Estimates, from a fitted model

compound | ML-estimated high-frequency dielectric constant
Al0.98In0.02N is 4.2
sulfur hexachloride is 3.5
CuBiO3 is 8
Te3P2 is 30